LaPd6Ga (P4/mmm) by ML-r²SCAN → reflectivity at 633 nm 55 %
Y2Pt3AuGa4 (P-4m2, tetragonal) by ML-r²SCAN → reflectivity at 633 nm 63 %
Y3Fe4Sn4 (Immm, orthorhombic) by ML-r²SCAN → reflectivity at 633 nm 48 %
Ni4AgS8 (F-43m) by ML-r²SCAN → reflectivity at 633 nm 48 %